# Predictions of a model fitted to DFT for possibly hypothetical materials (not simulated directly)

tetragonal Ba₂Hf₂Si₅AgRu₄ (I4̄m2, No. 119) by ML-r²SCAN -> formation enthalpy -0.66 eV/atom
CaBePF (R-3m) by ML-r²SCAN -> formation enthalpy -2.12 eV/atom
triclinic BiAg₂Cl₅ (P1̄, No. 2) by ML-r²SCAN+rVV10 -> formation enthalpy -0.91 eV/atom
cubic ZnAgPdHf (F4̄3m, No. 216) by ML-r²SCAN -> formation enthalpy -0.33 eV/atom
PrHoS3 (Pnma) by ML-r²SCAN+rVV10 -> formation enthalpy -2.45 eV/atom
SbGaN4 (I41/acd) by ML-HSE06 -> formation enthalpy 0.26 eV/atom
Mn3Fe17CoSi3B9 (Fmmm) by ML-r²SCAN -> formation enthalpy -0.22 eV/atom
orthorhombic Zr₃GaN₅ (Pnna, No. 52) by ML-r²SCAN -> formation enthalpy -1.45 eV/atom